formula; theory; remark; εs
Si0.95Mg0.05O0.93N0.68 glass; ML-r2SCAN; a learned potential made the glass; 6.09
amorphous Y75B18Si7 oxide; ML-r2SCAN; a learned potential made the glass; 15.4
ZnO–HfO2–Ga2O3 glass (66.3 mol% ZnO, 31.6 mol% HfO2, 2 mol% Ga2O3); ML-r2SCAN; a learned potential made the glass; 15.5
amorphous Ta89C11 oxide; ML-r2SCAN; a learned potential made the glass; 18.0